Machine-learning estimates, not calculations

estimated HSE06 predicts that Ca on Al's site next to interstitial O in wurtzite AlN has a reaction energy gain for Ca_Al(-1) + O_i(0) → Ca_Al–O_i(-1) of 0.63 eV.
estimated HSE06 gives substitutional P on the N sublattice beside substitutional Ag on the Ga sublattice in wurtzite GaN in P63mc (remark: shallow levels aren't counted) a transition level for 0/-1 relative to the VBM of 1.3 eV.
ML-estimated HSE06 predicts that a C atom occupying a Ge site paired with Mn in place of one Ge atom in diamond-cubic Ge in Fd-3m (remark: shallow levels aren't counted) has a +1/0 ionization level above the VBM of 0.06 eV.
surrogate HSE06 predicts that W substituting for Hf paired with C on the O sublattice at nearest-neighbour distance in monoclinic HfO2 (remark: shallow levels aren't counted) has a -2/-3 level, VBM-referenced of 5.64 eV.
ML-predicted HSE06 gives a nearest-neighbor pair of a V_F vacancy and a Ta_Ca substitution in fluorite CaF2 (remark: shallow levels aren't counted) a transition level above valence band (-1/-2) of 8.73 eV.
ML-predicted HSE06 gives P substituting for C next to an extra, interstitial Mn atom in 4H-SiC a binding energy at E_F = the valence band's top of -1.1 eV.
estimated HSE06 predicts that B on Y's site next to Mo on Y's site in C-type Y2O3 has a binding energy (attraction positive) for B_Y(0) + Mo_Y(+1) → B_Y–Mo_Y(+1) of 0.77 eV.
surrogate HSE06 gives the first-neighbour pair formed by substitutional Al on the Zr site and an empty Zr lattice site in monoclinic ZrO2 a binding energy for E_F pinned at the host's own trapped hole's level of 0.73 eV.
ML-HSE06 gives the Se_O-Ti_Ga pair in InGaZnO4 in P2/m (an ordered alloy) (remark: shallow levels aren't counted) a +3/+1 level relative to the VBM of 0.54 eV.
ML-HSE06 gives W on the C sublattice in the first coordination shell of N occupying one C site in diamond (C) (remark: shallow levels aren't counted) a +2/+1 level, VBM-referenced of 0.99 eV.
ML-r2SCAN predicts that Ca(i) carrying total charge +2 in zinc-blende AlAs has a hopping barrier for long-range diffusion of 1.49 eV.
estimated HSE06 gives the Mo_In substitutional defect paired with an extra H atom between lattice sites at nearest-neighbour distance in cubic In2O3 a binding energy (positive if they attract) (between neutral defects) of -0.28 eV.
ML-estimated HSE06 gives the 0 state of S on interstitial sites in GeO2 (rutile) a migration barrier of 0.83 eV.
ML-predicted HSE06 gives substitutional Sc on the Ce sublattice beside Be in place of one Ce atom in ceria (CeO2) in Fm-3m (remark: shallow levels aren't counted) a thermodynamic charge transition level (+2/+1) from the valence band of 0.68 eV.
surrogate HSE06 predicts that a Ni_W substitution paired with Re in place of one W atom in 2H-WS2 in P63/mmc has a pair binding energy at total charge 0 of 0.52 eV.
surrogate HSE06 predicts that a nearest-neighbor pair of a chromium interstitial and substitutional hafnium on the silicon sublattice in β-Si3N4 (remark: shallow levels aren't counted) has a +2/+1 level, VBM-referenced of 1.37 eV.
ML-predicted HSE06 predicts that a complex of a fluorine atom occupying an oxygen site and an extra, interstitial chlorine atom in tetragonal SrTiO3 (remark: shallow levels aren't counted) has a transition level below conduction band (+2/+1) of 1.76 eV.
estimated DFT-HSE06 gives Sr on Zn's site next to interstitial vanadium (V, which isn't a vacancy) in zinc-blende ZnS in F-43m an Eb (energy cost of separating the pair) for Fermi energy at mid-gap of 0.21 eV.
ML-predicted HSE06 gives a complex of interstitial sodium and interstitial silicon in zinc-blende SiGe (an ordered alloy) a binding energy (positive if they attract) (between neutral defects) of 0.57 eV.
ML-HSE06 gives In on Zr's site next to Ti on Hf's site in HfZrO4 in Pc (an ordered alloy) (remark: shallow levels aren't counted) a location of ε(+1/0) above the valence band edge of 0.63 eV.
ML-predicted r2SCAN predicts that Zr(i) with charge +2 in litharge-type SnO has a long-range migration barrier of 1.18 eV.
surrogate HSE06 gives a nearest-neighbor pair of a potassium atom at an interstitial site and strontium replacing a silicon atom in alpha-quartz SiO2 in P3221 a neutral-state association energy of 7.12 eV.
estimated HSE06 gives a complex of C replacing an O atom and a Se_O substitution in alpha-Al2O3 in R-3c a charge-conserving binding energy for C_O(+3) + Se_O(+1) → C_O–Se_O(+4) of 1.4 eV.
ML-estimated HSE06 predicts that Ag on Si's site next to Mn on Si's site in Si-I (remark: shallow levels aren't counted) has a transition level above valence band (0/-1) of 0.74 eV.
ML-HSE06 predicts that the nearest-neighbour pair of P substituting for Sb and Ti occupying one Ga site in zinc-blende GaSb in F-43m (remark: shallow levels aren't counted) has a position of the +1/-1 level above the VBM of 0.72 eV.
surrogate HSE06 predicts that As_P with a neighbouring V_P in charge state -1 in GaP (zinc-blende) has a diffusion barrier of 2.76 eV.
surrogate r2SCAN predicts that interstitially diffusing S with charge 0 in HfSiO4 (zircon-type) has a kinetic barrier to long-range diffusion of 0.55 eV.
ML-estimated HSE06 predicts that the nearest-neighbour pair of substitutional Hf on the Mg site and an interstitial O atom in rock-salt MgO has a E_B (neutral) of 4.52 eV.